# Output of a DFT surrogate for possibly hypothetical materials

We ran ML-r2SCAN on CrPTe (P2_13) and found that its effective mass of electrons is 1.71 m_0.
When MgZnBeS3 (P21/c) is calculated with ML-r2SCAN+rVV10, the effective mass of electrons is 0.46 m_0.
We ran ML-r2SCAN+U on MnMgLi2I6 (P2_1/c) and found that its effective mass of electrons is 3.3 m_0.
We ran ML-r2SCAN on La4Ac8Se9N6 (Cc) and found that its effective mass of electrons is 1.15 m_0.
When GeTeS (P2_1/c) is calculated with ML-HSE06 with spin-orbit coupling where it matters, over all directions, the effective mass of electrons is 0.63 m_0.
When Tl2AgSbS4 (I-4) is calculated with ML-r2SCAN+rVV10, the effective mass of electrons is 0.82 m_0.
When Cu(Ge2SO4F3)2·4H2O (P-1) is calculated with ML-r2SCAN+rVV10, the effective mass of electrons is 26.8 m_0.
When ReMgF6 (C2/m) is calculated with ML-r2SCAN+U, the effective mass of electrons is 14.6 m_0.
When K2LaP2S7 (C2) is calculated with ML-r2SCAN+rVV10, the effective mass of electrons is 1.46 m_0.
We ran ML-r2SCAN on novgorodovaite (Ca2(C2O4)Cl2·2H2O) and found that its effective mass of electrons is 4.3 m_0.
When Zr3Cl8F4 (P21212) is calculated with ML-r2SCAN+rVV10, the effective mass of electrons is 12.0 m_0.
When Mg5Se6O16H2Cl4 (C2/c) is calculated with ML-r2SCAN+U, the effective mass of electrons is 4.9 m_0.
When CuCsGeS4 (P4_2/mnm) is calculated with ML-r2SCAN, the effective mass of electrons is 2.21 m_0.
We ran ML-r2SCAN+rVV10 on K5AgCl6 (C2/m) and found that its effective mass of electrons is 0.50 m_0.
When Ca5Ga2Sb6 (Pnma) is calculated with ML-r2SCAN+rVV10, the effective mass of electrons is 0.34 m_0.
We ran ML-r2SCAN+rVV10 on BiCa4SbO (I4mm) and found that its effective mass of electrons is 0.28 m_0.